Estimated by a model fitted to DFT

Formula & Symmetry & System & Theory & Remark & Result \\
\hline
monoclinic zirconium dioxide & No. 14 & nearest-neighbor Se$_{\mathrm{O}}$–W$_{\mathrm{Zr}}$ pair & ML-hybrid DFT (HSE06) & shallow levels aren't counted & (2+/1+) CTL above the VBM 2.97 eV \\
theta-aluminum oxide & - & nearest-neighbor F$_{\mathrm{O}}$–Li$_{\mathrm{Al}}$ pair & ML-predicted hybrid DFT (HSE06) & - & binding energy E$_b$ for E$_F$ at the VBM (energy cost of separating the pair) 0.3 eV \\
monoclinic hafnia & - & nearest-neighbor V$_{\mathrm{O}}$–Cr$_{\mathrm{i}}$ pair & ML-predicted hybrid DFT (HSE06) & - & binding energy E$_b$ for V$_{\mathrm{O}}^{••}$ + Cr$_{\mathrm{i}}^{•}$ -> (V$_{\mathrm{O}}$-Cr$_{\mathrm{i}}$)$^{•••}$ (energy cost of separating the pair) 0.26 eV \\
c-boron nitride & - & nearest-neighbor Cl$_{\mathrm{N}}$–Sb$_{\mathrm{B}}$ pair & estimated hybrid DFT (HSE06) & - & binding energy E$_b$ for E$_F$ at midgap (energy cost of separating the pair) -1.41 eV \\